| compound | space group | system | functional | remark | result |
|---|---|---|---|---|---|
| CsAgAs2N2O3 | C2/c, monoclinic | - | ML-r2SCAN+rVV10 | - | enthalpy of formation -0.67 eV atom⁻¹ |
| KPt8AgSi8 | P3m1, trigonal | - | ML-DFT (r2SCAN) | - | bulk modulus 119 GPa |
| InSi4S | R-3m | interstitial S | ML-hybrid DFT (HSE06) | further charges may be stable | trap level Et − Ev (0/-) 1.10 eV |
| orthorhombic Ca2Si(100) covered by rhombohedral SmSI(0001) | - | - | ML-r2SCAN+rVV10 | this method failed a lab check | separation work 0.37 J m⁻² |
| Fe3Ga/amorphous HfO2 | - | - | ML-DFT (r2SCAN) | a learned potential made the glass; this method failed a lab check | effective work function (EWF) 4.14 eV |
| GaSb(110) covered by NbSn2 | - | - | ML-r2SCAN with HSE06 band edges | this method failed a lab check | n-type SBH 0.44 eV |
| RaHfTe3 | P6_3/mmc, hexagonal | - | ML-hybrid DFT (HSE06) | - | estimated band gap Eg 0.00 eV |
| CsCl-type TlCl(110) covered by triclinic CaGe2O5(010) | - | - | ML-r2SCAN+rVV10 | this method failed a lab check | separation work 0.69 J m⁻² |
| FrLaO2 | R-3m, rhombohedral | - | ML-hybrid DFT (HSE06) | - | estimated band gap Eg 3.94 eV |
| GaNi8Mo8Ru2 | P3 | - | ML-DFT (r2SCAN) | - | enthalpy of formation -0.06 eV atom⁻¹ |
| C2/m As2Te3(001) on Pca21 ZrO2(110) | - | - | ML-r2SCAN+rVV10 with HSE06 band edges | - | valence-band edge of the film above that of the substrate 2.83 eV |
| GaPd3O6 | Cmmm, orthorhombic | - | ML-DFT (r2SCAN) | without LO-TO splitting | highest-frequency Γ mode without LO–TO splitting 700 cm^-1 |
| MgS0.625Te0.375/MgS0.3125Se0.6875 interface, coherently strained to (110)-oriented InP | - | - | ML-HSE06 + spin-orbit coupling | this method failed a lab check | valence-band edge of the first layer above that of the second layer 0.98 eV |
| Si0.03125Ge0.96875/GaAs0.625P0.375 interface, coherently strained to (110)-oriented In0.125Ga0.875As | - | - | ML-HSE06 + spin-orbit coupling | this method failed a lab check | valence-band edge of the first layer above that of the second layer 0.67 eV |
| P-43m Cu3TaTe4(110) on P63/mmc WS2(0001) | - | - | ML-r2SCAN+rVV10 with HSE06 band edges | - | valence-band edge of the film above that of the substrate 0.89 eV |
| Ge(110) covered by ZrPt3 | - | - | ML-DFT (r2SCAN) | - | γ_int 0.71 J m⁻² |